Machine-learning estimates for materials that may not exist.

We ran ML-r²SCAN with HSE06 band edges on Ga replacing Ge (GaGe) in ZnGeAs2 in I-42d (in the growth environment that most promotes this defect) (remark: further charges may be stable) and found that its formation energy with the Fermi level at midgap is -0.2 eV.
When the (01-12) surface of La3Ni7Ru2 in R-3m is calculated with ML-DFT (r2SCAN), the E_surf is 1.5 J m⁻².
We ran ML-hybrid DFT (HSE06) on Ga7Al3Ca5Si2O24 in P2_1 and found that its high-frequency dielectric constant is 2.9.
When the (001) surface of V2CaO6 in Pnma (from the bulk band edges) is calculated with ML-DFT (r2SCAN), the ionization potential is 7.7 eV.
When Cu3Ag3P2S8 in P1 is calculated with ML-DFT (r2SCAN), the ε∞ (r2SCAN) is 7.4.
When amorphous Co57B36Nb7 is calculated with ML-DFT (r2SCAN) (remark: a learned potential made the glass), the formation energy per atom is -0.1 eV/atom.
We ran an ML model of the study of adsorption in HSE06 (starting from r²SCAN's structures) on the (02-21) surface of InN in R3m and found that its HSE06 ΔE_ads(H) is -1.4 eV.
We ran ML-HSE06 on a learned potential's paths on migration of the Ga vacancy in Ga2MgO4 in R3m (ion charge: 2, path: the easiest) and found that its migration barrier is 0.9 eV.
We ran ML-DD-RSH-CAM on a S-site vacancy (VS) in ordered MgSe0.2S0.8 in C2/m (remark: further charges may be stable) and found that its charge-state transition level (1+/0) referenced to the VBM is 2.8 eV.
When S replacing F (SF) in Mg5B3O9F in Pnma is calculated with ML-r²SCAN with HSE06 band edges (remark: further charges may be stable), the charge-state transition level (0/1-) referenced to the VBM is 2.8 eV.
When a monoclinic AlGa3N4(010) [wurtzite (11-20)]/cubic Cu3TaSe4(100) junction is calculated with ML-r²SCAN+rVV10 with HSE06 band edges, the VBM of the film relative to the substrate is -0.3 eV.
We ran ML-hybrid DFT (HSE06) on the (121) surface of CoLuO3 in Pnma (from the bulk band edges) and found that its ionization potential is 7.7 eV.